{"formula": "Sb0.69S0.21Te0.1 glass", "xc": "ML-r2SCAN+rVV10", "remark": "a learned potential made the glass", "Young's modulus [GPa]": 26.8}
{"formula": "In0.8125Al0.125Ga0.0625Sb/Hg0.375Cd0.625Se0.5625Te0.4375, (001) orientation, at the in-plane lattice constant of CdTe", "xc": "ML-HSE06 with spin–orbit coupling", "remark": "this method failed a lab check", "electron barrier from the first layer into the second [eV]": -0.46}
{"formula": "BePt4S5", "sg": "P-4m2", "case": "substitutional nitrogen impurity at the sulfur site (N(S))", "xc": "ML-r2SCAN+rVV10 with HSE06 band edges", "remark": "further charges may be stable", "transition level above valence band (+1/0) [eV]": 0.11}
{"formula": "Na2Zr7N10", "sg": "P2_1/m", "case": "substitutional oxygen impurity at the nitrogen site (O(N))", "xc": "ML-r2SCAN with HSE06 band edges", "remark": "further charges may be stable", "transition level above valence band (+1/0) [eV]": 1.95}